- NaMgGaSe3 in Cm: ML-r²SCAN+rVV10 G 13 GPa
- crystalline Zr3HfN4 on an amorphous SiO2 substrate: ML-r²SCAN (remark: a learned potential made the glass) unrelaxed work of separation 1.1 J m-2
- In0.3125Ga0.6875As0.375Sb0.625/In0.5Al0.5As0.5Sb0.5 on GaSb(001): ML-HSE06+SOC (remark: this method failed a lab check) valence band step from In0.5Al0.5As0.5Sb0.5 to In0.3125Ga0.6875As0.375Sb0.625 0.3 eV
- RhIn/diamond (111) contact: ML-r²SCAN interface energy per unit area 3.9 J m-2
- Sr3Pt2Sb4 in C2/m, (11-4) surface: ML-r²SCAN+rVV10 E_vac − E_F 3.8 eV
- Zn in Pm-3n, dilute Ru solute: ML-r²SCAN solution energy relative to the elemental solute -0.3 eV
- Ge2 Mn1 Ti6 in P-62m: ML-r²SCAN ω_p 2.2 eV
- Al1 Cd1 In14 in P-6m2: ML-r²SCAN ΔH_f 0.1 eV per atom
- Cu2 Fe2 Se4 Ta1 in P6_3mc: ML-r²SCAN+rVV10 bulk modulus B_0 66 GPa
- a-Si0.69La0.18Ti0.13O1.37N0.36: ML-r²SCAN (remark: a learned potential made the glass) E_form -2.7 eV per atom
- Ir1 La32 Si31 in P-43m, (110)-oriented surface: ML-r²SCAN surface energy per unit area 1.0 J m-2
- I4/mcm Ta2Ni(211) on Fm-3m NaBr(110): ML-r²SCAN+rVV10 with HSE06 band edges (remark: this method failed a lab check) barrier height Φ_Bn 1.0 eV
- H3 N1 Na1 O3 V1 in P6_3, N_O defect: ML-DD-RSH-CAM (remark: further charges may be stable) charge-state transition level (1+/0) referenced to the VBM 2.9 eV
- BaRh2AsP in P-6m2: ML-r²SCAN estimated band-gap energy 0.0 eV
- Sc3VO in Pm-3m, (100) surface: ML-r²SCAN+rVV10 E_vac − E_F 3.1 eV
- Al3 Ga5 La2 Sb2 in P2/m, (111)-oriented surface: an ML model of the study of adsorption in HSE06+D4 (starting from r²SCAN+rVV10's structures) ΔE_S* (HSE06+D4) -1.7 eV
- Fe1 Ti1 W6 in R-3m: ML-r²SCAN estimated band-gap energy 0.0 eV
- B18 C5 N17 in I-4, (100)-oriented surface: ML-RPBE adsorption energy of atomic hydrogen at the GGA-RPBE level -1.0 eV
- monolayer GeS in contact with WSi2 (110): ML-r²SCAN+rVV10 with HSE06 band edges (remark: this method failed a lab check) barrier height Φ_Bn 0.9 eV
- C1 Co1 Li1 in I4/mcm: ML-HSE estimated band-gap energy 0.0 eV
- ZnTe/AlAs1−xSbx (x = 0.8125) heterojunction, pseudomorphic on In0.875Al0.125As(001): ML-HSE06+SOC (remark: this method failed a lab check) conduction band step from ZnTe to AlAs0.1875Sb0.8125 -0.2 eV
- Pmmn TaNi3 (100)/Pnma AlO2H (100): ML-r²SCAN+rVV10 (remark: this method failed a lab check) interfacial work of separation 1.0 J m-2
- InxAl1−xAs (x = 0.1875)/In0.6875Ga0.3125As0.5P0.5 heterojunction, pseudomorphic on InP(110): ML-HSE06+SOC (remark: this method failed a lab check) valence band step from In0.6875Ga0.3125As0.5P0.5 to In0.1875Al0.8125As -0.1 eV
- C16H22Cl6F2N2Sn in P-1: ML-r²SCAN+rVV10 ΔH_f -0.4 eV per atom
- ruthenium metal in P6_3/mmc, isolated Cr impurity: ML-r²SCAN solution energy relative to the elemental solute 0.2 eV
- YRh2/BeTe (001) contact: ML-r²SCAN with HSE06 band edges (remark: this method failed a lab check) barrier height Φ_Bn 1.5 eV
- a-Ta2O5-Nb2O5-BaO (molar ratio 44.2:22.5:33.3): ML-r²SCAN (remark: a learned potential made the glass) low-frequency dielectric constant 18
- O5 Si1 Sr1 Ti1 in C2/c, H_i defect: ML-HSE (remark: further charges may be stable) charge-state transition level (1+/0) referenced to the VBM 3.9 eV
- Ag2 Hf1 in I4/mmm, (110)-oriented surface: ML-r²SCAN E_vac − E_F 4.5 eV
- β-(InxGa1−x)2O3 (x = 0.25)/β-(AlxGa1−x)2O3 (x = 0.375) heterojunction, pseudomorphic on β-In0.25Ga1.75O3(010): an ML model of a dielectric-dependent hybrid+SOC (remark: this method failed a lab check) conduction band step from β-In0.5Ga1.5O3 to β-Al0.75Ga1.25O3 1.1 eV
- La2 O8 Pr1 Ta1 in C2, at T = 300 K: ML-r²SCAN isotope-pure lattice thermal conductivity (LTC) 4 W/m·K
- Al2 Hf6 Ni1 in P-62m: ML-PBEsol+SOC ρ(300 K) 59 uOhm cm